Formula; Symmetry; Functional; Solar absorptance of an opaque sample [%]
TmTi6Sn6; P6/mmm; ML-r2SCAN; 46.8